ML-r2SCAN meta-GGA predicts that a monoclinic Hf2Sc2Fe2CoIr(001) slab (space group P21/m) has a ΔE_CH3* (r2SCAN) of -0.19 eV.
ML-r2SCAN meta-GGA predicts that a rhombohedral barium molybdenum oxide Ba3MoO6(01-12) slab (space group R-3) (from the bulk band edges) has an E_vac − E_VBM of 4.03 eV.